{"compound": "Sc8C3OSe4", "space_group": "R-3m", "method": "ML-DFT-r2SCAN", "mean interband ε2 from 800 to 2500 nm": 1.0}
{"compound": "AgIr2PdSc4", "space_group": "R-3m", "method": "ML-DFT-r2SCAN", "mean interband ε2 from 800 to 2500 nm": 34.8}
{"compound": "InAu2La2", "space_group": "C2/c", "method": "ML-DFT-r2SCAN", "mean interband ε2 from 800 to 2500 nm": 45.3}
{"compound": "Sn3Zn5Sr2", "space_group": "Ibam", "method": "ML-DFT-r2SCAN", "mean interband ε2 from 800 to 2500 nm": 24.4}
{"compound": "Ga2CuMg3", "space_group": "I4/mmm", "method": "ML-DFT-r2SCAN", "mean interband ε2 from 800 to 2500 nm": 38.7}
{"compound": "AlNi3Sb4", "space_group": "I-4c2", "method": "ML-DFT-r2SCAN", "mean interband ε2 from 800 to 2500 nm": 34.2}
{"compound": "Ir6Y7", "space_group": "I4/mmm", "method": "ML-DFT-r2SCAN", "mean interband ε2 from 800 to 2500 nm": 45.8}
{"compound": "CaLiGe2", "space_group": "Pnma", "method": "ML-DFT-r2SCAN", "mean interband ε2 from 800 to 2500 nm": 10.8}
{"compound": "AgNiIn2", "space_group": "Cmcm", "method": "ML-DFT-r2SCAN", "mean interband ε2 from 800 to 2500 nm": 28.5}
{"compound": "Mg3Al2ZrO9", "space_group": "P-3m1", "method": "ML-DFT-r2SCAN", "mean interband ε2 from 800 to 2500 nm": 7.7}
{"compound": "SnCo5Mg3Y", "space_group": "P1", "method": "ML-DFT-r2SCAN", "mean interband ε2 from 800 to 2500 nm": 40.0}
{"compound": "Hf4ON2", "space_group": "Cmcm", "method": "ML-DFT-r2SCAN", "mean interband ε2 from 800 to 2500 nm": 34.3}
{"compound": "Zn12Hf3Pd", "space_group": "P4/mmm", "method": "ML-DFT-r2SCAN", "mean interband ε2 from 800 to 2500 nm": 41.6}
{"compound": "Al3SrGe2", "space_group": "P6_3/mmc", "method": "ML-DFT-r2SCAN", "mean interband ε2 from 800 to 2500 nm": 31.5}
{"compound": "InLa4S2", "space_group": "Cmcm", "method": "ML-r²SCAN+rVV10", "mean interband ε2 from 800 to 2500 nm": 27.9}
{"compound": "Au6Ru2Co3Mn9", "space_group": "P4/mmm", "method": "ML-DFT-r2SCAN", "mean interband ε2 from 800 to 2500 nm": 41.6}
{"compound": "LiPt2Pd8", "space_group": "C2/m", "method": "ML-DFT-r2SCAN", "mean interband ε2 from 800 to 2500 nm": 64.0}
{"compound": "BaCa18Mg2Sb4Au2", "space_group": "F-43m", "method": "ML-DFT-r2SCAN", "mean interband ε2 from 800 to 2500 nm": 26.1}
{"compound": "Mg4Sr3P4", "space_group": "Immm", "method": "ML-DFT-r2SCAN", "mean interband ε2 from 800 to 2500 nm": 3.5}
{"compound": "Ni2BaSiP", "space_group": "P4/nmm", "method": "ML-DFT-r2SCAN", "mean interband ε2 from 800 to 2500 nm": 24.1}
{"compound": "Mn4Os3Ga", "space_group": "P63/mmc", "method": "ML-DFT-r2SCAN", "mean interband ε2 from 800 to 2500 nm": 50.3}
{"compound": "Sr4Cu3Lu", "space_group": "Pmm2", "method": "ML-DFT-r2SCAN", "mean interband ε2 from 800 to 2500 nm": 32.4}
{"compound": "Al2Zn8In", "space_group": "C2/m", "method": "ML-DFT-r2SCAN", "mean interband ε2 from 800 to 2500 nm": 78.6}
{"compound": "Ga2Cu2Y", "space_group": "P4/nmm", "method": "ML-DFT-r2SCAN", "mean interband ε2 from 800 to 2500 nm": 28.8}